Estimates only: a machine-learned model predicted what each named method would give, and no value below is a calculation or measurement. Some random noise has been added.

If you need the relaxed film-substrate work of separation for Sc(0001) on Si₂N₂O(110) with Cr at 3.0 atoms per nm² where the two meet (remark: not checked against measurements), ML-r2SCAN gives about 2.1 J/m^2.
For In at a site normally held by Si at an interface site in the Cd (hcp)/Si(111) stack (remark: an idealized interface), the interfacial segregation energy at the ML-r2SCAN level of theory is -0.94 eV.
In the case of the Al₃Sc(111)-on-B-terminated VB₂(0001) interface carrying a sheet density of 6.9e14 O atoms per cm² (remark: not checked against measurements), the separation energy per unit area (after relaxation, impurity kept on the side that minimizes the energy) from ML-r2SCAN is about 1.7 J/m^2.
Within ML-HSE06, the binding energy (positive if they attract) (between neutral defects) for fluorine replacing tellurium adjacent to ruthenium replacing cadmium in zinc blende CdTe (F4̄3m, No. 216) comes to 0.5 eV.
Result for the Ta_i defect at the interface that Si(110) forms with PdSi (MnP type) (remark: an idealized interface), ML-r2SCAN level, segregation energy (energy change on moving the dopant from inside the semiconductor to its most stable interface site): about -1.88 eV.
We consider the Au(111)/BaO-terminated BaZrO₃(001) junction incorporating 0.58 ML of F (remark: this method failed a lab check: a work of adhesion's change between two substrates), for which the ML-r²SCAN+rVV10 relaxed work of separation (cost per unit area of detaching the film, with the impurity on the more favourable face) is 0.6 J/m^2.
Within ML-HSE06, the binding energy of the complex (positive means attraction) for neutral pair from neutral constituents for Sc_i-Cl_S in 2H-WS2 comes to 0.7 eV.
The ML-r2SCAN result for the segregation energy per atom (most stable interface position minus a position inside the semiconductor) of the YIn/Si(111) heterointerface hosting a single Ni interstitial (remark: an idealized interface) is about -1.8 eV.
